All results below come from a machine-learned surrogate that estimates what the named method would give; none is a calculation or measurement. Some random noise has been added.

According to ML-predicted r2SCAN+rVV10, the relaxed film-substrate work of separation for Ir(111) bonded to anti-CdI2-type Ta2C(0001) with C at a dose of 8.6e14 cm^-2 in between (remark: this method has passed no lab check, and failed one on pairs that react) equals 5.59 J/m².
Next is a layer of Sb(0001) on a substrate of ZnO(10-10) (wurtzite structure) with 9.9e14 atoms/cm² of Cl sandwiched between them (remark: this method failed a lab check: a work of adhesion's change between two substrates), where ML-predicted r2SCAN+rVV10 puts the relaxed work of adhesion at about 0.44 J/m².
The ML-predicted r2SCAN+rVV10 number for the relaxed separation work (lower of the values for leaving the impurity on the film or on the substrate) of the CuZn(110)/wurtzite-type GaN(10-10) interface after the addition of Cl at an areal density of 13.2 nm^-2 (remark: this method failed its lab check) is 1.38 J/m2.
Result for Ag(111) on Mo-ended A15-type Mo3Si(001) with 0.30 ML of N where the two meet (remark: this method has passed no lab check, and failed one on pairs that react), ML-predicted r2SCAN+rVV10 level, work of separation after relaxation: 1.49 J/m2.
In this work, the interfacial work of separation (both surfaces relaxed, impurity retained by the one that binds it more strongly) for an overlayer of Ta(110) on rhombohedral trifluoride-type AlF3(11-20) with B at 3/4 monolayer coverage at the buried interface (remark: this method failed a lab check: a work of adhesion's change between two substrates) at the ML-predicted r2SCAN+rVV10 level is 0.5 J/m2.
The ML-predicted r2SCAN+rVV10 functional places the relaxed work of separation (impurity left on the energetically preferred surface) for the W(110)-on-fluorite-type CaF2(111) interface carrying O impurities at 5.2e14 cm⁻² (remark: this method failed a lab check: a work of adhesion's change between two substrates) at 0.7 J/m².
In this work, the relaxed film-substrate work of separation for the Pd(111)/Si3N4(10-10) (β-silicon nitride structure) boundary decorated with 12.5 F atoms per square nanometre (remark: this method failed its lab check) at the ML-predicted r2SCAN+rVV10 level is about 1.0 J/m².
Question: For a film of Au(001) on Nb2C(01-12) (anti-CdI2 structure) with S at a dose of 1.2e15 cm^-2 at the interface (remark: not checked against measurements), what is the film-substrate work of separation (including relaxation, with the impurity remaining on the surface where it is more stable) in ML-predicted r2SCAN? Answer: 0.13 J/m².
For a layer of La(001) on a substrate of β-YF3-type YF3(010) with 10.8 F atoms per square nanometre sandwiched between them (remark: not checked against measurements), the ML-predicted r2SCAN relaxed film-substrate work of separation is 1.00 J/m².
Using ML-predicted r2SCAN, we find that the relaxed work of separation (cost per unit area of detaching the film, with the impurity on the more favourable face) for the TiN(001)/C-ended ζ-Fe2N-type W2C(110) boundary decorated with 7.5 F atoms per square nanometre (remark: not checked against measurements) is 0.92 J/m2.
For reference, the ML-predicted r2SCAN+rVV10 impurity-modified work of separation for HfO2(110) (polar orthorhombic hafnia structure) coated with Cd(0001), with Si at 6.2 atoms per nm² at the boundary (remark: this method failed a lab check: a work of adhesion's change between two substrates) is 1.00 J/m2.
Evaluating the relaxed work of separation (impurity left on the energetically preferred surface) for the Sb(0001)/matlockite-type LaOBr(001) interface with 0.67 ML of Cl (remark: this method failed a lab check: a work of adhesion's change between two substrates) with ML-predicted r2SCAN+rVV10 gives 0.3 J/m2.
